A fitted model's guesses for real and hypothetical materials (not calculations).

Crystal & Symmetry & Method & Refractive index at long wavelengths \\
\hline
Sr2BiNbTe6 & P2_1/c & ML-r2SCAN+U shifted to the HSE06 gap & 4.14 \\
Bi2TeOCl2 & P3m1 & ML-r2SCAN+rVV10 shifted to the HSE06 gap & 2.69 \\
Rb2Co2PtSe4 & C2/m & ML-r2SCAN shifted to the HSE06 gap & 2.75 \\
Ca2AgTaO6 & P2_1/m & ML-r2SCAN shifted to the HSE06 gap & 2.54 \\
ZnSc2VO6 & P1 & ML-r2SCAN+U shifted to the HSE06 gap & 2.11 \\
NiAlIO6 & P4_2nm & ML-r2SCAN shifted to the HSE06 gap & 2.01 \\
TcIBr3 & Cc & ML-r2SCAN+rVV10 shifted to the HSE06 gap & 2.53 \\
Ce2MgCd3Se8 & Pbam & ML-r2SCAN+rVV10 shifted to the HSE06 gap & 2.92 \\